formula	space group	system	method	remark	result
P42/mnm TaO2(100) on P21/c Sr2B2O5(001)	-	-	ML-r²SCAN+rVV10 with HSE06 band edges	this method failed a lab check	Schottky barrier height for electrons 1.7 eV
RbCa3NbS6	I-4, No. 82	-	ML-HSE06 hybrid DFT	-	predicted band-gap energy 2.1 eV
Mg2PtO4	Pbam	(010) surface	ML-r2SCAN meta-GGA	-	ionization potential (IP) 5.3 eV
AlBN2	P21	-	an ML model of an optimally tuned hybrid with spin-orbit coupling	-	predicted band-gap energy 5.1 eV
ZnSiAs2	I-42d, No. 122	Al_Si, at the chemical potential limit most favorable to the defect	ML-r²SCAN with HSE06 band edges	further charges may be stable	formation energy (EF = Eg/2) -0.3 eV
junction between AlAs0.1875P0.0625Sb0.75 and Si0.75Ge0.25 on a (110) Ge substrate	-	-	ML-HSE06 + spin-orbit coupling	this method failed a lab check	Ev(AlAs0.1875P0.0625Sb0.75) - Ev(Si0.75Ge0.25) 0.4 eV
junction between In0.75Ga0.25P and Al0.9375Ga0.0625As0.8125P0.1875 on a (110) GaAs substrate	-	-	ML-HSE06 + spin-orbit coupling	this method failed a lab check	Ec(Al0.9375Ga0.0625As0.8125P0.1875) - Ec(In0.75Ga0.25P) 0.1 eV
Cs6GaBi3	P2_1/m, No. 11	-	ML-r²SCAN+rVV10	-	average linear thermal expansion coefficient at 300 K 28 ppm/K
β-Al1.25In0.5Ga0.25O3/β-Al1.5Ga0.5O3 on β-Al1.5Ga0.5O3(−201)	-	-	an ML model of a dielectric-dependent hybrid + spin-orbit coupling	this method failed a lab check	Ev(β-Al1.25In0.5Ga0.25O3) - Ev(β-Al1.5Ga0.5O3) 0.6 eV
GaO(OH)	Pmn2_1, No. 31	oxygen–gallium anti-site defect pair, charge: 0	ML-r2SCAN meta-GGA	-	energy cost of swapping two nearby atoms 10.6 eV
As60Sb10Te30 glass	-	-	ML-r²SCAN+D3	a learned potential made the glass	energy of formation per atom 0.1 eV atom⁻¹
R-3m KPrO2(10-14) on Pbam Bi2Al4O9(010)	-	-	ML-r²SCAN+rVV10	this method failed a lab check	work per unit area to separate the interface into two free surfaces 0.5 J/m^2
P4/nmm BiOCl(001) on P-31m PbSb2O6(10-12)	-	-	ML-r²SCAN+rVV10 with HSE06 band edges	-	Ev(BiOCl) - Ev(PbSb2O6) -1.0 eV
71.8HfO2-17.6Al2O3-10.6ZrO2 glass (mol%)	-	-	ML-r²SCAN+rVV10	a learned potential made the glass	ΔE_form -3.6 eV atom⁻¹
amorphous Ge42In18S27Se13	-	-	ML-r²SCAN+rVV10	a learned potential made the glass	ΔE_form -0.2 eV atom⁻¹
Sr2RhAgC	P4/mmm, No. 123	-	ML-r2SCAN meta-GGA	-	electron-phonon resistivity at 300 K 14 uOhm cm
Li2RuO3	C2/m	-	ML-r²SCAN+U	-	incompressibility 120 GPa
Fm-3m PbSe(100) on P212121 BaSiO3(001)	-	-	ML-r²SCAN+rVV10	this method failed a lab check	work per unit area to separate the interface into two free surfaces 0.5 J/m^2
CaIn2Au3	P4/mmm, No. 123	-	ML-r2SCAN meta-GGA	-	plasma frequency ωp 6.6 eV
Sr2HgAuO6	P2_1/c, No. 14	-	ML-r2SCAN meta-GGA	-	average electron effective mass 4 m_e
Cu2SiO4	P4_2/mcm, No. 132	-	ML-r²SCAN+U	without LO-TO splitting	top zone-centre optical mode 977 cm-1
Y2Zn2Sn	P4/mbm, No. 127	-	ML-r2SCAN meta-GGA	-	predicted band-gap energy 0.0 eV
HfSi2/GaN (000-1) interface	-	-	ML-r2SCAN meta-GGA	-	interface energy 0.2 J/m^2
BaMg(CO3)2	R-3c	K on Ba's site	ML-r²SCAN with HSE06 band edges	further charges may be stable	acceptor ionization energy (0/-1) 1.4 eV